The numbers that follow are not calculations or measurements: all are machine-learned estimates of what the specified method would give. Some random noise has been added.

Within the ML-r2SCAN approximation, the interface segregation energy (lowest-energy interface site minus semiconductor bulk site) for Cr at an interstitial site sitting between the amorphous Zn0.7Zr0.3O1.3 film and the Si(001) surface (remark: an idealized interface; a learned potential made the glass) takes the value -0.3 eV.
Property: bulk-to-interface transfer energy (dopant energy at the best interface site minus that in the semiconductor); system: a substitutional Ge atom at the interface of Si(110) with an overlayer of HfGe2 (C49) (remark: an idealized interface); ML-r2SCAN value: -0.08 eV.
In the case of an interstitial Zr atom at the interface of SiGe(110) with an overlayer of ErAu (relaxed from COD 1510124) (remark: an idealized interface), the segregation energy (best interface site versus semiconductor bulk, negative values favour pile-up) from ML-r2SCAN is -3.2 eV.
The short answer is that the ML-r2SCAN dopant segregation energy (positive if the dopant prefers the semiconductor interior to every interface site) for substitutional Be on the Si site at the interface of CaAl2 on Si(001) (remark: an idealized interface) is -1.7 eV.
Result for the Rh2Ge (Co2Si type)/Si(001) interface with a single Na interstitial (remark: an idealized interface), ML-r2SCAN level, dopant segregation energy: -2.41 eV.
Turning to an interstitial Pd atom at the interface between WC and Si(001) (remark: an idealized interface), the ML-r2SCAN bulk-to-interface segregation energy amounts to -1.8 eV.
Within the ML-r2SCAN approximation, the interfacial segregation energy (energy at the preferred interface site, taking the semiconductor interior as zero) for the Sn-on-Si substitution at the buried interface of Ru2Si-covered SiGe(001) (remark: an idealized interface) takes the value 0.1 eV.
The predicted best-site segregation energy (interface minus semiconductor interior) for a single Zr interstitial in the interfacial region of amorphous ScTaO4/SiGe(001) (remark: an idealized interface; a learned potential made the glass), using ML-r2SCAN, is -5.8 eV.
The short answer is that the ML-r2SCAN bulk-to-interface transfer energy (dopant energy at the best interface site minus that in the semiconductor) for the C_i defect at the junction of RhSi and Ge(110) (remark: an idealized interface) is -2.13 eV.
The ML-r2SCAN number for the segregation energy per atom (most stable interface position minus a position inside the semiconductor) of one vanadium atom in an interstitial position at the interface of Hf on SiGe(001) (remark: an idealized interface) is -3.38 eV.
ML-r2SCAN puts the dopant segregation energy (positive if the dopant prefers the semiconductor interior to every interface site) for the N interstitial placed at the Pt3Ga (relaxed from COD 1523390)-on-Si(001) interface (remark: an idealized interface) at -1.2 eV.
